Output of a DFT surrogate for materials that may not exist:

When the zinc oxide (10-10)/cobalt aluminide interface is calculated with ML-DFT (r2SCAN), the interface energy is -0.59 J/m². We ran an ML model of a dielectric-dependent hybrid+SOC on the Ag0.5K0.5NbO3–Sr0.5Ca0.5Sn0.75Ge0.25O3 heterointerface on SrTiO3(001) (remark: this method failed a lab check) and found that its electron barrier from the first layer into the second is 1.00 eV. When SrZr2N3 [P63/mmc, No. 194] is calculated with ML-DFT (r2SCAN), the bulk modulus is 184 GPa. When amorphous Zr58N29P13 is calculated with ML-DFT (r2SCAN) (remark: a learned potential made the glass), the density is 6.18 g/cm³. We ran ML-hybrid DFT (HSE06) on a F self-interstitial in Ag3TiF7 [R3m, No. 160] (remark: further charges may be stable) and found that its transition level above valence band (0/-1) is 0.97 eV. We ran ML-DFT (r2SCAN) on SrNi2(PO4)2 [R-3, No. 148] and found that its electron effective mass is 21.4 m_e. We ran ML-DFT (r2SCAN) on Ir3Ni/alumina, interfacial oxygen 4.5 nm⁻² (remark: a learned potential made the glass) and found that its unrelaxed work of separation is 1.66 J/m². We ran ML-r²SCAN+U on Np2TaMoO8 [Pc] and found that its shear modulus is 72 GPa. We ran ML-DFT (r2SCAN) on ZrPtBi [F-43m, No. 216] (remark: without LO-TO splitting) and found that its highest zone-center phonon is 156 cm-1. When PbZn(SeO3)2 [Pm-3, No. 200] is calculated with ML-r²SCAN+rVV10, the bulk modulus is 75 GPa. When In3Sr/zirconia is calculated with ML-DFT (r2SCAN) (remark: a learned potential made the glass), the unrelaxed work of separation is 1.59 J/m². We ran ML-r²SCAN with HSE06's shift on non-crystalline Zn46Ge3Sb9S42 (at.%) (remark: a learned potential made the glass; this method failed a lab check) and found that its predicted Tauc gap is 1.85 eV. When K2SrInSbAs2 [Pbcm, No. 57] is calculated with ML-r²SCAN+rVV10, the shear modulus is 16.2 GPa. We ran ML-HSE06 with spin-orbit coupling on Sr3Ga6Si6Bi2As4 [C2/c, No. 15] and found that its predicted band gap is 0.62 eV. When Ba8Pd3B [P21, No. 4] is calculated with ML-r²SCAN+rVV10, the bulk modulus is 13.8 GPa. When O8H10CdK2N2 [C2/c, No. 15] is calculated with ML-hybrid DFT (HSE06), the predicted band gap is 5.05 eV. When non-crystalline Sc31Ag10Ge50S9 (at.%) is calculated with ML-r²SCAN with HSE06's shift (remark: a learned potential made the glass; this method failed a lab check), the predicted Tauc gap is 1.54 eV. When LaRh2 (100) [Fd-3m, No. 227] is calculated with ML-DFT (r2SCAN), the surface energy is 1.58 J/m2. When BaAg2GeSe2S2 [C2, No. 5] is calculated with ML-r²SCAN and r²SCAN+rVV10, the electronic permittivity is 6.53. We ran ML-r²SCAN+rVV10 on Fm-3m YSe(100) on Fd-3m ZnGa2O4(110) (remark: this method failed a lab check) and found that its work of separation is 2.05 J/m². When Ca6MgSi9Pd8Pt3 [I4mm, No. 107] is calculated with ML-DFT (r2SCAN), the predicted band gap is 0.00 eV. We ran ML-r²SCAN+rVV10 with HSE06 band edges on the bismuth oxytelluride (103)/Ga2AsP(100) [zincblende (110)] interface and found that its valence offset (film less substrate) is 0.10 eV. We ran ML-DFT (r2SCAN) on PrMgGaSi2 [P2, No. 3] (remark: 4f levels left out) and found that its predicted band gap is 0.00 eV. When the Mg0.6875Cd0.3125Te–Hg0.625Mg0.375Te heterointerface on CdTe(001) is calculated with ML-HSE06+SOC (remark: this method failed a lab check), the electron barrier from the first layer into the second is -1.06 eV.